Neither calculated nor measured, every value below is a machine-learned model's estimate of what the named method would find. Some random noise has been added.

For a single P atom replacing Si at the SiGe(001) face beneath a layer of amorphous Al0.9Mg0.1O1.45 (remark: an idealized interface; a learned potential made the glass), the interfacial segregation energy (energy at the preferred interface site, taking the semiconductor interior as zero) expected from ML-estimated r2SCAN is -0.7 eV.
Our ML-estimated r2SCAN estimate of the best-site segregation energy (interface minus semiconductor interior) for one In atom in place of a host Ge atom placed at the GdSi-on-Ge(110) interface (remark: an idealized interface) is about -1.30 eV.
For a layer of Ta(110) on a substrate of TiO2-ended SrTiO3(001) (cubic perovskite structure) with a sheet density of 9.9e14 Cr atoms per cm² sandwiched between them (remark: not checked against measurements), the relaxed work of separation (impurity left on the energetically preferred surface) expected from ML-estimated r2SCAN is about 2.19 J/m².
Our ML-estimated HSE06 estimate of the attachment energy (one extra neutral interstitial joining a neutral cluster, positive if bound) for a vacancy whose nearest neighbours include two Sb in Si with vanadium at an interstitial site attached is about 2.77 eV.
